compound	method	remark	result
Th3N4(0001) on ErAuSn(110)	ML-r2SCAN+rVV10 with HSE06 band edges	4f levels left out	barrier height for holes going from Th3N4 to ErAuSn -1.57 eV
Ho2O2Se(0001) on orthorhombic CaSnO3(001)	ML-r2SCAN+rVV10 with HSE06 band edges	4f levels left out	barrier height for holes going from Ho2O2Se to CaSnO3 2.72 eV
hexagonal MoTe2(0001) on Bi2Se3(0001)	ML-r2SCAN+rVV10 with HSE06 band edges	-	barrier height for holes going from MoTe2 to Bi2Se3 0.57 eV
P4/mmm Ca3BN3(110) on I-42d CaGeN2(110)	ML-r2SCAN+rVV10 with HSE06 band edges	-	barrier height for holes going from Ca3BN3 to CaGeN2 1.08 eV
TlCl(110) on trigonal SiO2(01-11), coincidence cell 2	ML-r2SCAN+rVV10 with HSE06 band edges	-	barrier height for holes going from TlCl to SiO2 2.54 eV
hexagonal MoTe2(0001) on CoF2(100)	ML-r2SCAN+rVV10 with HSE06 band edges	-	barrier height for holes going from MoTe2 to CoF2 2.69 eV
RbN3(112) on CuGaS2(101)	ML-r2SCAN+rVV10 with HSE06 band edges	-	barrier height for holes going from RbN3 to CuGaS2 -1.73 eV
Li2Te(110) on InSb(110)	ML-r2SCAN+rVV10 with HSE06 band edges	-	barrier height for holes going from Li2Te to InSb -1.36 eV
MgCN2(01-12) on SiO2(001) [P41212]	ML-r2SCAN+rVV10 with HSE06 band edges	-	barrier height for holes going from MgCN2 to SiO2 2.20 eV
MgCl2(0001) on Y2SiO5(20-1)	ML-r2SCAN+rVV10 with HSE06 band edges	-	barrier height for holes going from MgCl2 to Y2SiO5 -1.84 eV
CsHgF3(100) on OsP2(101)	ML-r2SCAN+rVV10 with HSE06 band edges	-	barrier height for holes going from CsHgF3 to OsP2 -1.64 eV
NaCl(100) on MgS(100)	ML-r2SCAN+rVV10 with HSE06 band edges	-	barrier height for holes going from NaCl to MgS -2.38 eV
KMgF3(100) on MgSiAs2(001)	ML-r2SCAN+rVV10 with HSE06 band edges	-	barrier height for holes going from KMgF3 to MgSiAs2 -4.51 eV
F-43m AlSb(111)A on Pnma PbBr2(001), fit 2	ML-r2SCAN+rVV10 with HSE06 band edges	-	barrier height for holes going from AlSb to PbBr2 2.47 eV
rhombohedral Al2O3(0001) on ZrGeO4(112), coincidence cell 2	ML-r2SCAN+rVV10 with HSE06 band edges	-	barrier height for holes going from Al2O3 to ZrGeO4 0.35 eV
WS2(0001) on HgCdTe2(100) [zincblende (110)]	ML-r2SCAN+rVV10 with HSE06 band edges	-	barrier height for holes going from WS2 to HgCdTe2 -0.28 eV
LaSF(001) on PbS(100)	ML-r2SCAN+rVV10 with HSE06 band edges	-	barrier height for holes going from LaSF to PbS -1.98 eV
BaSe(100) on ZrS3(001)	ML-r2SCAN+rVV10 with HSE06 band edges	-	barrier height for holes going from BaSe to ZrS3 1.51 eV
Fm-3m SrF2(110) on P-3m1 Sm2O2S(01-11)	ML-r2SCAN+rVV10 with HSE06 band edges	4f levels left out	barrier height for holes going from SrF2 to Sm2O2S -4.29 eV
ZnIn2Se4(001) on GaAs(100)	ML-r2SCAN+rVV10 with HSE06 band edges	-	barrier height for holes going from ZnIn2Se4 to GaAs -1.06 eV
Fm-3m SnTe(100) on Cmc21 Mg2PN3(100)	ML-r2SCAN+rVV10 with HSE06 band edges	-	barrier height for holes going from SnTe to Mg2PN3 1.60 eV
CaMg2Bi2(10-11) on monoclinic ZrO2(11-1)	ML-r2SCAN+rVV10 with HSE06 band edges	-	barrier height for holes going from CaMg2Bi2 to ZrO2 4.75 eV
KNiF3(100) on cubic ZnS(110)	ML-r2SCAN+rVV10 with HSE06 band edges	-	barrier height for holes going from KNiF3 to ZnS -1.59 eV
Cs2TeCl6(100) on CuGaS2(110)	ML-r2SCAN+rVV10 with HSE06 band edges	-	barrier height for holes going from Cs2TeCl6 to CuGaS2 -1.32 eV